Estimates for ideal, clean interfaces

| crystal | method | remark | interfacial work of separation [J m⁻²] |
|---|---|---|---|
| P6₃/m Nb₃S₄(112̄0) on top of P3̄m1 PtTe₂(0001) | ML-r2SCAN+rVV10 | - | 0.4 |
| P6₃/mmc Ti₂InN(0001) on top of Cmcm ZrTe₅(010) | ML-r2SCAN+rVV10 | - | 2.23 |
| Fm3̄m ScB₁₂(100) on top of Cmcm Gd₃NbO₇(010) | ML-r2SCAN+rVV10 | this method failed a lab check: work of separation | 1.4 |
| P4₂/mnm CrO₂(100) on top of Pm3̄m ThRh₃(100) | ML-r2SCAN+rVV10 | - | 2.52 |